Estimates, from a fitted model

Table. ML-estimated fusion temperature [K].
SrSm2O4 = 2357
Ga6 La2 S1 Sr3 Te14 = 1177
Al4 Ga3 K3 Se12 = 1069
As3 Cl10 Tl1 = 345
Ga₂Ru₀.₂₅Rh₀.₇₅ = 1313
Cs3 F6 Sm1 = 1191
Br3 Cs1 Pt1 = 786
Cd1 S1 Se2 Ta6 = 1919
Ir1 Mo1 O6 Pb1 = 1238
Nb2Ni (P63/mmc) = 1758
Al3 Ta5 = 2226
P8 Rh3 = 1665
Au3 Ga1 = 833
CsTl2GdI6 = 805
Cu1 O3 Zr1 (Pmma, #51) = 1976
K2 O2 Pt1 = 1280
RbPbI₁.₈₄Br₁.₁₆ = 710
K2TbI5 (Pnma) = 853
Ce1 Sn6 = 919
Br9 Er2 Rb3 (R3̄c, #167) = 1024
F6 Rh1 Tl1 = 845
Sn₀.₂₅Ca₀.₇₅F₂ (Fm3̄m, #225) = 1320
Ta1 W2 = 3357
Mn5 P7 = 1332
Ag2 F6 Ti1 = 715
IBr3 = 340
Cs3 Gd3 H14 Mg1 = 945
Cl1 N1 W1 (R3m, #160) = 1395
CaAs2.97Sb0.03 = 1156
Br6 Gd1 K3 = 949
F24 Pb5 S5 = 538
K0.1Cs0.9Cl = 879